- C2/m Ga2O3(100) on F-43m GaP(110): ML-r2SCAN+rVV10 (remark: this method failed a lab check) work per unit area to separate the interface into two free surfaces 0.41 J/m2
- P-3m1 HfSe2(0001) on R-3m La2GeI2(0001): ML-r2SCAN+rVV10 (remark: this method failed a lab check) work per unit area to separate the interface into two free surfaces 0.21 J/m2
- Zr(0001) (P63/mmc) on Si2N2O(100) (Cmc21): ML-r2SCAN+rVV10 (remark: this method failed a lab check) work per unit area to separate the interface into two free surfaces 3.94 J/m2
- Pna21 ZnCl2(100) on F-43m CdTe(110): ML-r2SCAN+rVV10 (remark: this method failed a lab check) work per unit area to separate the interface into two free surfaces 0.45 J/m2
- CaMg2Sb2(10-11) (P-3m1) on LaRh(010) (Cmcm): ML-r2SCAN+rVV10 (remark: this method failed a lab check) work per unit area to separate the interface into two free surfaces 1.23 J/m2
- Bi2Ti4O11(100) (C2/c) on SrMg2Bi2(10-11) (P-3m1): ML-r2SCAN+rVV10 (remark: this method failed a lab check) work per unit area to separate the interface into two free surfaces 0.81 J/m2
- LaRh2(111) (Fd-3m) on Si(100) (Fd-3m): ML-r2SCAN+rVV10 (remark: this method failed a lab check) work per unit area to separate the interface into two free surfaces 3.32 J/m2
- SrSi6N8(010) (Imm2) on TiO2(110) (P42/mnm): ML-r2SCAN+rVV10 (remark: this method failed a lab check) work per unit area to separate the interface into two free surfaces 1.68 J/m2
- I4/mmm Pt2Si(100) on Pm-3m YAg(110): ML-r2SCAN+rVV10 (remark: this method failed a lab check) work per unit area to separate the interface into two free surfaces 3.35 J/m2
- PbSe(100) (Fm-3m) on MgGeAs2(100) (I-42d): ML-r2SCAN+rVV10 (remark: this method failed a lab check) work per unit area to separate the interface into two free surfaces 0.63 J/m2
- TiO2(101) (I41/amd) on Ba2NF(10-14) (R-3m): ML-r2SCAN+rVV10 (remark: this method failed a lab check) work per unit area to separate the interface into two free surfaces 1.36 J/m2
- P6/mmm CoSn(10-10) on Pbca HfO2(010): ML-r2SCAN+rVV10 (remark: this method failed a lab check) work per unit area to separate the interface into two free surfaces 1.44 J/m2
- Pnma PtGe(001) on P63mc InN(10-10): ML-r2SCAN+rVV10 (remark: this method failed a lab check) work per unit area to separate the interface into two free surfaces 2.16 J/m2
- MgV2O6(10-1) (C2/m) on Ag2BaGeS4(100) (I-42m): ML-r2SCAN+rVV10 (remark: this method failed a lab check) work per unit area to separate the interface into two free surfaces 0.45 J/m2
- MoS2(0001) (P63/mmc) on ScCl3(0001) (R-3): ML-r2SCAN+rVV10 (remark: this method failed a lab check) work per unit area to separate the interface into two free surfaces 0.21 J/m2
- YSi2(001) (I41/amd) on Ga2O3(100) (C2/m), coincidence cell 2: ML-r2SCAN+rVV10 (remark: this method failed a lab check) work per unit area to separate the interface into two free surfaces 0.63 J/m2